Machine-learning estimates for materials that may not exist (not first-principles results)

La6Pd2Hf (Immm, No. 71), Hf/Pd site exchange, charge: 0; ML-DFT-r2SCAN; energy to exchange two nearby atoms 0.85 eV
CoZn2In (Pmmn, No. 59), Zn/Co site exchange, charge: 0; ML-DFT-r2SCAN; energy to exchange two nearby atoms 0.40 eV
TaNbAu6 (P42), Au and Nb on each other's sites, charge: 0; ML-DFT-r2SCAN; energy to exchange two nearby atoms 1.00 eV
PtAu2Zn2 (Cmmm, No. 65), Pt/Au site exchange, charge: 0; ML-DFT-r2SCAN; energy to exchange two nearby atoms 0.16 eV
AgAlS2 (I-42d), Ag and Al on each other's sites, charge: 0; ML-DFT-r2SCAN; energy to exchange two nearby atoms 2.10 eV
TiNbB4 (P6/mmm, No. 191), B/Ti site exchange, charge: 0; ML-DFT-r2SCAN; energy to exchange two nearby atoms 10.03 eV
Ti2MoGe2 (P4/mbm), Mo and Ti on each other's sites, charge: 0; ML-DFT-r2SCAN; energy to exchange two nearby atoms 0.71 eV
Zn3Ta2O7 (Cmc21), Ta and Zn on each other's sites, charge: 0; ML-r2SCAN+U; energy to exchange two nearby atoms 0.92 eV
Al3NbO6 (P63/mmc), Nb and Al on each other's sites, charge: 0; ML-DFT-r2SCAN; energy to exchange two nearby atoms 2.75 eV
Ga2PoO5 (Pnnm, No. 58), Ga/Po site exchange, charge: 0; ML-DFT-r2SCAN; energy to exchange two nearby atoms 2.13 eV
Si10Ge3Se3 (Imma), Se and Si on each other's sites, charge: 0; ML-DFT-r2SCAN; energy to exchange two nearby atoms 1.66 eV
Pd8Ge3 (P-3), Ge and Pd on each other's sites, charge: 0; ML-DFT-r2SCAN; energy to exchange two nearby atoms 1.78 eV
AlPd (P4/nmm, No. 129), Pd/Al site exchange, charge: 0; ML-DFT-r2SCAN; energy to exchange two nearby atoms 2.09 eV
Cu2Nb2O7 (Cmm2, No. 35), Cu/Nb site exchange, charge: 0; ML-DFT-r2SCAN; energy to exchange two nearby atoms 1.47 eV
Sc4Ir3In (P4/mmm), Ir and Sc on each other's sites, charge: 0; ML-DFT-r2SCAN; energy to exchange two nearby atoms 2.91 eV
W3Rh5 (P4/mmm), Rh and W on each other's sites, charge: 0; ML-DFT-r2SCAN; energy to exchange two nearby atoms 0.62 eV
Ca2RhSn2 (C2/m, No. 12), Ca/Sn site exchange, charge: 0; ML-DFT-r2SCAN; energy to exchange two nearby atoms 2.13 eV
calcium ferrite (Fd-3m, No. 227), Fe/Ca site exchange, charge: 0; ML-r2SCAN+U; energy to exchange two nearby atoms 0.76 eV
Fe5NiB2 (I4/mcm, No. 140), Ni/Fe site exchange, charge: 0; ML-DFT-r2SCAN; energy to exchange two nearby atoms 0.10 eV
LaCoGe (Pnma, No. 62), Co/Ge site exchange, charge: 0; ML-DFT-r2SCAN; energy to exchange two nearby atoms 1.66 eV
Ho5Hg3 (Pnma, No. 62), Hg/Ho site exchange, charge: 0; ML-DFT-r2SCAN; energy to exchange two nearby atoms 1.59 eV
thortveitite-type indium disilicate, Si/In site exchange, charge: 0; ML-DFT-r2SCAN; energy to exchange two nearby atoms 4.46 eV
Rh6Ga5 (P21/m, No. 11), Rh/Ga site exchange, charge: 0; ML-DFT-r2SCAN; energy to exchange two nearby atoms 1.64 eV
Fe15CoBi2Pt12 (P-6m2, No. 187), Pt/Co site exchange, charge: 0; ML-DFT-r2SCAN; energy to exchange two nearby atoms 0.05 eV